Values estimated by a neural network (not first-principles results)

Task: estimate the ML-HSE06 result for ordered Hg0.75Zn0.25Te (space group Pc, No. 7).
Answer: estimated VBM–CBM gap 0.57 eV

Task: estimate the ML-r2SCAN result for Ba2SrAl (space group P4/mmm, No. 123).
Answer: E_f -0.08 eV/atom

Task: estimate the ML-r2SCAN result for Co71P15Ti14 glass (remark: a learned potential made the glass).
Answer: density (d) 7.67 g cm⁻³

Task: estimate the ML-r²SCAN+rVV10 with HSE06 band edges result for a MgTi2O5(110)/BaO(100) junction.
Answer: valence-band offset (MgTi2O5 minus BaO) -1.36 eV

Q: What does ML-r2SCAN give for the (023) surface of BaAl2H2 (space group Cmcm)?
A: The E_vac − EF is 3.35 eV.

Task: estimate the ML-r²SCAN+U result for K6CoF8 (space group Immm).
Answer: E_f -2.84 eV/atom

Task: estimate the ML-r²SCAN+rVV10 with HSE06 band edges result for a GaSb(100)/rhombohedral BaTiO3(11-20) junction.
Answer: valence-band offset (GaSb minus BaTiO3) 3.58 eV

Q: What does ML-r2SCAN give for the (10-1) Hf10Mg2Mn3Pt5 surface (space group Pm, No. 6)?
A: The E_vac − EF is 3.73 eV.